{"compound": "TiNbGaGe3", "space_group": "C2", "system": "Ge migration by the vacancy mechanism, path: the easiest", "method": "ML-r2SCAN on a learned potential's paths", "barrier height for migration [eV]": 0.45}
{"compound": "orthorhombic ordered Ca0.5Sr0.5Pt", "space_group": "Amm2", "method": "ML-r2SCAN meta-GGA", "intraband plasma frequency [eV]": 1.92}
{"compound": "ZnTe0.3125S0.6875/Mg0.875Hg0.125S heterojunction on a (001) GaAs substrate", "method": "ML-HSE06 + spin-orbit coupling", "remark": "this method failed a lab check", "conduction band step from ZnS0.6875Te0.3125 to Hg0.125Mg0.875S [eV]": -0.20}
{"compound": "Hf2SbSe2", "space_group": "P-1", "method": "ML-r2SCAN+D4", "bulk modulus [GPa]": 73}